Estimated by a model fitted to DFT

formula & symmetry & case & method & neutral-state association energy [eV] \\
\hline
monoclinic HfO2 & P21/c & complex of substitutional Ta on the Hf sublattice and a Cu_i interstitial & estimated HSE06 & 0.66 \\